Rough figures, taken from calculations and perturbed at random

With approximate HSE06, we obtain for the O vacancy as a nearest neighbour of substitutional Cl on the O site in m-ZrO2 a CBM-referenced depth of ε(+1/0) of 0.88 eV.